Estimated by a model fitted to DFT

baddeleyite-type HfO2, nitrogen at an oxygen site beside boron at a hafnium site / estimated HSE06 (remark: shallow levels aren't counted) / +5/+4 charge-state transition energy above the VBM 0.49 eV
α-quartz SiO2, complex of the C_Si substitutional defect and Sr substituting for Si at nearest-neighbour separation / ML-predicted HSE06 (remark: shallow levels aren't counted) / thermodynamic +2/+1 level above the valence band 0.61 eV
wurtzite GaN, first-neighbour pair formed by an interstitial Ga atom and Hf at a site normally held by Ga / estimated HSE06 (remark: shallow levels aren't counted) / position of the +2/0 level above the VBM 2.83 eV
4H-SiC, Ga on the C sublattice next to the Ni-on-C substitution / ML-predicted HSE06 (remark: shallow levels aren't counted) / transition level above valence band (+1/0) 1.35 eV
sinoite (Si2N2O), one Cl atom in place of a host N atom next to a single Si vacancy / surrogate HSE06 (remark: shallow levels aren't counted) / transition level above valence band (0/-2) 3.54 eV
hexagonal La2O3, interstitial vanadium atom complexed with Ge incorporated on the La sublattice / estimated DFT-HSE06 (remark: shallow levels aren't counted) / (+4/+3) CTL above the VBM 2.8 eV
diamond-cubic Ge, interstitial Fe next to an extra, interstitial Li atom / ML-HSE06 (remark: shallow levels aren't counted) / ε(+2/+1) referenced to the valence band edge 0.18 eV
monoclinic ZrO2 in P21/c, C_O substitution paired with a vacant Zr site / ML-HSE06 (remark: shallow levels aren't counted) / -1/-2 charge-state transition energy above the VBM 4 eV
sapphire (Al2O3), Sn substituting for Al immediately neighbouring the Si-on-Al substitution / estimated HSE06 (remark: shallow levels aren't counted) / transition level above valence band (-2/-4) 8.09 eV
β-Ga2O3 in C2/m, Ti on Ga's site next to interstitial Ga / ML-estimated HSE06 (remark: shallow levels aren't counted) / +3/+1 thermodynamic level (from VBM) 3.63 eV
hafnon (HfSiO4), substitutional Mo on the Si sublattice beside a Ga_Hf substitution / ML-HSE06 (remark: shallow levels aren't counted) / position of the 0/-1 level above the VBM 4.11 eV
ZB InP, one Si atom in place of a host P atom paired with one As atom in place of a host In atom at nearest-neighbour distance / ML-estimated HSE06 (remark: shallow levels aren't counted) / location of ε(+1/0) above the valence band edge 0.98 eV
SiGe, ordered as zinc blende (the real alloy is random), Si_Ge-C_i complex / ML-predicted HSE06 (remark: shallow levels aren't counted) / position of the +1/0 level above the VBM 0.23 eV
wurtzite BeO, As on O's site next to interstitial Cr / ML-HSE06 (remark: shallow levels aren't counted) / (+2/+1) level measured from the valence band maximum 2.96 eV
bixbyite In2O3, Hf at a site normally held by In and the In vacancy side by side / ML-estimated HSE06 (remark: shallow levels aren't counted) / ε(+2/+1) − E_V 0.49 eV
diamond cubic Si, interstitial Mn atom with an interstitial Cr atom as its nearest neighbour / ML-predicted HSE06 (remark: shallow levels aren't counted) / ε(+2/+1) − E_V 0.37 eV